ML-r2SCAN+rVV10 gives glassy Zr-Ta-Nb-O (cation ratio Zr:Ta:Nb = 83:9:8) (remark: a learned potential made the glass) a ρ of 5.75 g/cm³.
ML-r2SCAN+rVV10 gives glassy aluminum yttrium zirconium oxide (Al0.58Y0.39Zr0.03O1.515) (remark: a learned potential made the glass) a ρ of 4.11 g/cm³.
ML-r2SCAN+rVV10 predicts that glassy silicon aluminum lead oxide (Si0.5Al0.3Pb0.2O1.65) (remark: a learned potential made the glass) has a ρ of 3.78 g/cm³.
ML-r2SCAN+rVV10 predicts that glassy tantalum titanium lanthanum oxide (Ta0.59Ti0.28La0.13O2.23) (remark: a learned potential made the glass) has a ρ of 6.69 g/cm³.
ML-r2SCAN+rVV10 gives amorphous Te53Pb21Bi14Al12 oxide (remark: a learned potential made the glass) a ρ of 6.38 g/cm³.
ML-r2SCAN+rVV10 predicts that glassy hafnium aluminum niobium oxide (Hf0.67Al0.27Nb0.06O1.895) (remark: a learned potential made the glass) has a ρ of 7.88 g/cm³.
ML-r2SCAN+rVV10 predicts that amorphous Ge36Sb3Se61 (remark: a learned potential made the glass) has a ρ of 4.45 g/cm³.
ML-r2SCAN+rVV10 predicts that amorphous Ge50Sn9Te35Se6 (remark: a learned potential made the glass) has a ρ of 5.55 g/cm³.
ML-r2SCAN+rVV10 predicts that amorphous Si87Ba7Mo6 oxide (remark: a learned potential made the glass) has a ρ of 2.67 g/cm³.
ML-r2SCAN+rVV10 gives glassy aluminum boron silicon oxide (Al0.55B0.24Si0.21O1.605) (remark: a learned potential made the glass) a ρ of 2.61 g/cm³.
ML-r2SCAN gives amorphous Al54Ni33La13 (remark: a learned potential made the glass) a ρ of 5.20 g/cm³.
ML-r2SCAN+rVV10 gives amorphous W55Al29Co12Si4 oxynitride with 49% N (remark: a learned potential made the glass) a ρ of 6.93 g/cm³.
ML-r2SCAN+rVV10 gives glassy Sb-Ge-Se-W (33 at.% Ge, 18 at.% Se and 9 at.% W, balance Sb) (remark: a learned potential made the glass) a ρ of 6.03 g/cm³.
ML-r2SCAN+rVV10 predicts that glassy S-Te-Ge-Ti (39 at.% Te, 14 at.% Ge and 6 at.% Ti, balance S) (remark: a learned potential made the glass) has a ρ of 4.13 g/cm³.
ML-r2SCAN+rVV10 predicts that amorphous Ni71P20Sr9 oxide (remark: a learned potential made the glass) has a ρ of 4.53 g/cm³.
ML-r2SCAN+rVV10 predicts that glassy Hf-La-Si-O (cation ratio Hf:La:Si = 84:9:7) (remark: a learned potential made the glass) has a ρ of 8.70 g/cm³.
ML-r2SCAN predicts that melt-quenched amorphous Fe-Ni-Zr-Cr (15 at.% Ni, 14 at.% Zr and 5 at.% Cr, balance Fe) (remark: a learned potential made the glass) has a ρ of 7.61 g/cm³.
ML-r2SCAN+rVV10 predicts that glassy hafnium magnesium aluminum titanium oxide (Hf0.35Mg0.28Al0.25Ti0.12O1.595) (remark: a learned potential made the glass) has a ρ of 5.94 g/cm³.
ML-r2SCAN+rVV10 gives glassy aluminum hafnium titanium oxide (Al0.58Hf0.38Ti0.04O1.71) (remark: a learned potential made the glass) a ρ of 6.08 g/cm³.
ML-r2SCAN+rVV10 predicts that amorphous Sn37Se31Te32 (remark: a learned potential made the glass) has a ρ of 5.62 g/cm³.
ML-r2SCAN+rVV10 predicts that glassy Se-Sb-As-Ga (18 at.% Sb, 10 at.% As and 6 at.% Ga, balance Se) (remark: a learned potential made the glass) has a ρ of 4.85 g/cm³.
ML-r2SCAN+rVV10 gives amorphous Zr71Zn29 oxide (remark: a learned potential made the glass) a ρ of 5.55 g/cm³.
ML-r2SCAN+rVV10 gives glassy Hf-Lu-Si-O (cation ratio Hf:Lu:Si = 78:14:8) (remark: a learned potential made the glass) a ρ of 8.90 g/cm³.
ML-r2SCAN+rVV10 predicts that glassy La-Hf-O (cation ratio La:Hf = 86:14) (remark: a learned potential made the glass) has a ρ of 6.65 g/cm³.